Learned estimates of DFT results for known or invented materials (not simulated directly).

Calculations on Sn₁₁La₅ (#71) with ML-r2SCAN yield a plasma energy of 3.34 eV.
With ML-r²SCAN+rVV10, we obtain for Rb6Ca3Mn5Co6Se20 (Pc) a formation enthalpy of -1.05 eV per atom.